BeCdTe2 (I-42d, #122), vanadium on the Cd site, in the growth that favours it most by ML-r2SCAN+rVV10 with HSE06 band edges (remark: further charges may be stable) -> defect formation enthalpy with the Fermi energy at midgap 1.15 eV
La4O4TeSe (P4/mmm, #123), N on the Se site (N_Se) by an ML model of the study of a defect (r2SCAN, against HSE06's band edges, with one trapped carrier's self-interaction removed) (remark: further charges may be stable) -> defect formation enthalpy at mid-gap E_F under the growth conditions most favourable to the defect 1.98 eV
CdGa4As4S (R3m), Cu on Ga's site, in the growth that favours it most by ML-r2SCAN+rVV10 with HSE06 band edges (remark: further charges may be stable) -> defect formation enthalpy with the Fermi energy at midgap 0.71 eV
Sr3Ga2As4 (C2/c), interstitial As, in the growth that favours it most by ML-r2SCAN+rVV10 with HSE06 band edges (remark: further charges may be stable) -> defect formation enthalpy with the Fermi energy at midgap 1.03 eV
germanium diselenide (GeSe2) (Fdd2, #43), Al on the Ge site (Al_Ge) by an ML model of the study of a defect (r2SCAN+rVV10, against HSE06's band edges) (remark: further charges may be stable) -> defect formation enthalpy at mid-gap E_F under the growth conditions most favourable to the defect 0.29 eV
AgCuInAlTe4 (I-4), Cu vacancy, in the growth that favours it most by ML-r2SCAN+rVV10 with HSE06 band edges (remark: further charges may be stable) -> defect formation enthalpy with the Fermi energy at midgap -0.22 eV
CoBa2SiPN5 (P2, #3), interstitial H (H_i) by an ML model of the study of a defect (r2SCAN, against HSE06's band edges) (remark: further charges may be stable) -> defect formation enthalpy at mid-gap E_F under the growth conditions most favourable to the defect 1.02 eV
pyrochlore indium germanate, interstitial B (B_i) by an ML model of the study of a defect (r2SCAN, against HSE06's band edges) (remark: further charges may be stable) -> defect formation enthalpy at mid-gap E_F under the growth conditions most favourable to the defect -0.45 eV
zincblende Sn0.5Si0.5, interstitial H (H_i) by an ML model of the study of a defect (r2SCAN, against HSE06's band edges) (remark: further charges may be stable) -> defect formation enthalpy at mid-gap E_F under the growth conditions most favourable to the defect 1.84 eV
zinc diarsenide (ZnAs2) (P43212, #96), As vacancy (V_As), in the growth that favours it most by ML-r2SCAN+rVV10 with HSE06 band edges (remark: further charges may be stable) -> defect formation enthalpy with the Fermi energy at midgap 2.20 eV
Y3O4Br (Cmcm, #63), Cl on the O site (Cl_O), in the growth that favours it most by ML-r2SCAN with HSE06 band edges (remark: further charges may be stable) -> defect formation enthalpy with the Fermi energy at midgap -0.60 eV
germania (GeO2) (P42/mnm, #136), interstitial H (H_i), in the growth that favours it most by ML-r2SCAN with HSE06 band edges (remark: further charges may be stable) -> defect formation enthalpy with the Fermi energy at midgap 0.45 eV
GaCa4Sb (Pnma, #62), Te on the Sb site (Te_Sb), in the growth that favours it most by ML-r2SCAN with HSE06 band edges (remark: further charges may be stable) -> defect formation enthalpy with the Fermi energy at midgap 0.33 eV
CdBa2TeO6 (I4/m, #87), Mo on the Ba site (Mo_Ba), in the growth that favours it most by ML-r2SCAN with HSE06 band edges (remark: further charges may be stable) -> defect formation enthalpy with the Fermi energy at midgap 2.40 eV
platinum disulfide (PtS2) (R-3m, #166), F on the S site (F_S), in the growth that favours it most by ML-r2SCAN+rVV10 with HSE06 band edges (remark: further charges may be stable) -> defect formation enthalpy with the Fermi energy at midgap 1.15 eV
scandium niobate (ScNbO4) (Pnc2, #30), vanadium on the Sc site, in the growth that favours it most by ML-r2SCAN with HSE06 band edges (remark: further charges may be stable) -> defect formation enthalpy with the Fermi energy at midgap -0.42 eV